Fe₃NbScSi (space group P6₃mc, hexagonal) by ML-r2SCAN meta-GGA => spin polarisation of the current 10 %
BaCoO₅Sc₂ (space group P31m, trigonal) by ML-r²SCAN+U shifted to the HSE06 gap => zero-frequency electronic refractive index 2.03